Note: every value here is a machine-learned estimate of the named method's result; none was calculated or measured. Some random noise has been added.

Based on ML-predicted HSE06, the neutral-pair binding energy (positive when the pair is more stable than its separate neutral parts) for the C_S substitutional defect and a single Sc adatom on neighbouring sites in monolayer MoS2 is estimated at about 3.27 eV.
We report the ML-predicted r2SCAN+rVV10 relaxed work of separation (cost per unit area of detaching the film, with the impurity on the more favourable face) for a layer of Ir(111) on a substrate of BaO-ended cubic perovskite-type BaSnO3(001) with 3.9 atoms/nm² of O sandwiched between them (remark: this method failed a lab check: a work of adhesion's change between two substrates) as 0.58 J/m².
Our ML-predicted HSE06 estimate of the binding energy (neutral pair relative to its separate neutral parts, positive if bound) for a monovacancy and substitutional Fe on neighbouring sites in germanium is 1.74 eV.
Note that the ML-predicted HSE06 defect-pair binding energy (all species neutral, positive for attraction) for a single Pt adatom adjacent to S occupying one Se site in monolayer WSe2 is about 0.1 eV.
The ML-predicted r2SCAN functional places the bulk-to-interface transfer energy (dopant energy at the best interface site minus that in the semiconductor) for B at an interstitial site at the interface between amorphous In0.9P0.1O1.6 and Si(001) (remark: an idealized interface; a learned potential made the glass) at about -4.3 eV.
Density functional theory with ML-predicted r2SCAN+rVV10 puts the relaxed film-substrate work of separation for caesium chloride-type RuSi(110) covered first with 5.6 atoms of Cl per square nanometre and then with Fe(110) (remark: this method has passed no lab check, and failed one on pairs that react) at 0.5 J/m².
Evaluating the relaxed separation work (lower of the values for leaving the impurity on the film or on the substrate) for the Cd(0001)/B-ended CuAl2-type Mo2B(001) stack with 9.0 B atoms per square nanometre between the layers (remark: this method has passed no lab check, and failed one on pairs that react) with ML-predicted r2SCAN+rVV10 gives 1.36 J/m².
Entry for In substituting for Si at an interface site in the NbRh3/Si(001) stack (remark: an idealized interface): ML-predicted r2SCAN segregation energy (best interface site versus semiconductor bulk, negative values favour pile-up) = -1.7 eV.
The ML-predicted r2SCAN+rVV10 functional places the relaxed work of separation (impurity left on the energetically preferred surface) for the Ir(111)/VN(001) (rock salt structure) boundary decorated with 7.6 O atoms per square nanometre (remark: this method has passed no lab check, and failed one on pairs that react) at 0.9 J/m².
Using ML-predicted HSE06, we find that the association energy (energy released on pairing, with all species neutral) for one Na atom in an interstitial position and interstitial C on neighbouring sites in wurtzite BeO is 4.65 eV.
In this work, the defect binding energy (pair and separate parts all uncharged, positive means bound) for a pair of adjacent defects in ZnSe (F-43m) comprising the Ru interstitial and an interstitial Pt atom at the ML-predicted HSE06 level is 1.4 eV.
